* Hg0.5Zn0.5S/Hg0.125Mg0.875S on Ge(110): ML-HSE06 + SOC (remark: this method failed a lab check) electron barrier from the first layer into the second 1.02 eV
* CdTe0.875Se0.125/Hg0.375Cd0.625S0.25Te0.75 heterojunction (substrate: CdTe(001)): ML-HSE06 + SOC (remark: this method failed a lab check) electron barrier from the first layer into the second -0.54 eV
* Ga0.3125In0.6875P/MgTe0.125Se0.875 heterojunction (substrate: Zn0.25Cd0.75Se(001)): ML-HSE06 + SOC (remark: this method failed a lab check) electron barrier from the first layer into the second 0.79 eV
* Al0.125In0.875As/Ga0.625Al0.375Sb heterojunction (substrate: InP(001)): ML-HSE06 + SOC (remark: this method failed a lab check) electron barrier from the first layer into the second 0.92 eV
* In0.1875Al0.5625Ga0.25Sb/AlSb heterojunction (substrate: Al0.5625Ga0.4375Sb(001)): ML-HSE06 + SOC (remark: this method failed a lab check) electron barrier from the first layer into the second 0.03 eV
* Ge0.59375Si0.40625/InP heterojunction (substrate: In0.45Ga0.55As(110)): ML-HSE06 + SOC (remark: this method failed a lab check) electron barrier from the first layer into the second 0.27 eV
* In0.375Ga0.625As0.0625Sb0.9375/InAs on In0.125Al0.875Sb(001): ML-HSE06 + SOC (remark: this method failed a lab check) electron barrier from the first layer into the second -0.64 eV
* Zn0.3125Cd0.6875Se/Hg0.25Zn0.1875Mg0.5625Se on InP(001): ML-HSE06 + SOC (remark: this method failed a lab check) electron barrier from the first layer into the second 0.21 eV
* In0.1875Ga0.8125Sb0.4375P0.5625/AlAs0.25P0.75 on GaAs(001): ML-HSE06 + SOC (remark: this method failed a lab check) electron barrier from the first layer into the second -0.55 eV
* InAs0.4375P0.5625/In0.125Ga0.875Sb on ZnTe(110): ML-HSE06 + SOC (remark: this method failed a lab check) electron barrier from the first layer into the second 0.73 eV
* In0.1875Al0.375Ga0.4375As/Al0.6875Ga0.3125As0.5P0.5 heterojunction (substrate: InP(001)): ML-HSE06 + SOC (remark: this method failed a lab check) electron barrier from the first layer into the second 0.00 eV
* In0.5Al0.5P/Ge on Ge(001): ML-HSE06 + SOC (remark: this method failed a lab check) electron barrier from the first layer into the second -0.09 eV
* Si0.3125Ge0.6875/Si0.9375Ge0.0625 on Ge0.9Sn0.1(001): ML-HSE06 + SOC (remark: this method failed a lab check) electron barrier from the first layer into the second -0.53 eV
* In0.25Ga0.75As0.25Sb0.75/In0.5Al0.5As0.75Sb0.25 heterojunction (substrate: In0.875Al0.125As(001)): ML-HSE06 + SOC (remark: this method failed a lab check) electron barrier from the first layer into the second 0.09 eV
* Zn0.8125Mg0.1875S0.3125Se0.6875/In0.3125Ga0.6875P0.9375Sb0.0625 heterojunction (substrate: Si0.25Ge0.75(001)): ML-HSE06 + SOC (remark: this method failed a lab check) electron barrier from the first layer into the second 0.06 eV
* Ga0.9375Al0.0625N/In0.3125Al0.4375Ga0.25N heterojunction (substrate: Al0.9375Ga0.0625N(0001)): ML-HSE06 + SOC (remark: this method failed a lab check) electron barrier from the first layer into the second -0.58 eV